amorphous Si87Nb9Y4 oxynitride with 7% N was studied in ML-DFT-r2SCAN (remark: a learned potential made the glass), where its energy of formation equals -2.78 eV per atom.

amorphous Te19Se81 was studied in ML-r2SCAN+D3 (remark: a learned potential made the glass), where its energy of formation equals 0.09 eV per atom.

amorphous Mg43Al42Si15 oxide was studied in ML-DFT-r2SCAN (remark: a learned potential made the glass), where its energy of formation equals -3.00 eV per atom.

Within ML-DFT-r2SCAN, a-Si₀.₇₁Y₀.₁₇Mg₀.₁₂O₁.₅₄N₀.₁₇ (remark: a learned potential made the glass) is found to have an energy of formation of -2.85 eV per atom.

Within ML-DFT-r2SCAN, a-(Al₂O₃)₀.₃₄₆(SiO₂)₀.₅₂₉(Y₂O₃)₀.₁₂₅ (remark: a learned potential made the glass) is found to have an energy of formation of -3.16 eV per atom.

amorphous S82Sr18 oxynitride with 40% N was studied in ML-DFT-r2SCAN (remark: a learned potential made the glass), where its energy of formation equals -1.63 eV per atom.

a-As₂₃P₂₁Te₅₆ (at.%) was studied in ML-r2SCAN+D3 (remark: a learned potential made the glass), where its energy of formation equals 0.12 eV per atom.

a-Ge₄₀Te₁₂Se₄₈ (at.%) was studied in ML-r2SCAN+D3 (remark: a learned potential made the glass), where its energy of formation equals -0.12 eV per atom.

a-As₃₄Sb₁₇Te₁₃Se₃₆ (at.%) was studied in ML-r2SCAN+D3 (remark: a learned potential made the glass), where its energy of formation equals -0.02 eV per atom.

a-SiO₂–Y₂O₃ (98 mol% SiO₂, 2 mol% Y₂O₃) was studied in ML-DFT-r2SCAN (remark: a learned potential made the glass), where its energy of formation equals -2.95 eV per atom.

amorphous Sb10Se78Te12 was studied in ML-r2SCAN+D3 (remark: a learned potential made the glass), where its energy of formation equals 0.05 eV per atom.

a-Ge₃₄As₁₇Se₄₉ (at.%) was studied in ML-r2SCAN+D3 (remark: a learned potential made the glass), where its energy of formation equals -0.10 eV per atom.